Learned estimates of DFT results

Q: What does ML-r2SCAN+rVV10 give for the (121) surface plane of Li1 O4 Sc1 Sn1 in No. 62?
A: The surface energy is 1.45 J/m2.

Task: estimate the ML-r2SCAN+rVV10 with HSE06 band edges result for monolayer WSi2N4 on NbSe2 (remark: this method failed a lab check).
Answer: n-type Schottky barrier height 2.36 eV

Q: What does ML-r2SCAN meta-GGA give for Cu8 Mg3 Si6 Zn4 in No. 176?
A: The shear modulus G is 52 GPa.

Q: What does an ML model of a dielectric-dependent hybrid + spin-orbit coupling give for a PbSn0.75Zr0.25O3/Y0.5Bi0.5Sc0.25In0.75O3 heterostructure, (001) orientation, at the in-plane lattice constant of BaHf0.75Ti0.25O3 (remark: this method failed a lab check)?
A: The barrier height for electrons going from PbZr0.25Sn0.75O3 to Y0.5Bi0.5Sc0.25In0.75O3 is 1.07 eV.

Q: What does ML-r2SCAN+rVV10 give for a C2/c Pd5B2 (201)/Fm-3m KBr (100) stack (remark: this method failed a lab check)?
A: The work of separation W_sep is 0.59 J/m2.

Q: What does ML-r2SCAN meta-GGA give for Al1 Gd14 La1 O45 Sr7 Th7 in No. 2 (temperature: 300)?
A: The directionally averaged lattice thermal conductivity κ_l at 300 K for a monoisotopic composition (Peierls–Boltzmann equation, r2SCAN) is 3.3 W/m·K.

Q: What does ML-r2SCAN+rVV10 with HSE06 band edges give for the Fm-3m SrF2 (111)/Pnma AgNdS2 (001) heterojunction, coincidence cell 2 (remark: 4f levels left out)?
A: The barrier height for holes going from SrF2 to AgNdS2 is -4.09 eV.

Q: What does ML-r2SCAN with HSE06 band edges give for ZnSe (001) contacted by HfMo2 (remark: this method failed a lab check)?
A: The n-type Schottky barrier height is 1.06 eV.

Task: estimate the ML-HSE06 hybrid DFT result for As1 Pt1 in No. 194.
Answer: predicted E_g 0.00 eV

Task: estimate the ML-r2SCAN+D4 result for Sn2SiP3 in C2/m.
Answer: directionally averaged lattice thermal conductivity κ_l at 300 K for a monoisotopic composition (Peierls–Boltzmann equation, r2SCAN) 15.2 W/m·K

Q: What does ML-r2SCAN+rVV10 give for I4/mcm Pt3Ge(112) on Pm-3m FeCo(110) (remark: this method failed a lab check)?
A: The work of separation W_sep is 4.05 J/m2.

Q: What does ML-r2SCAN+rVV10 give for a Fddd InOF (011)/P-3m1 Sb2Te (0001) stack (remark: this method failed a lab check)?
A: The work of separation W_sep is 0.41 J/m2.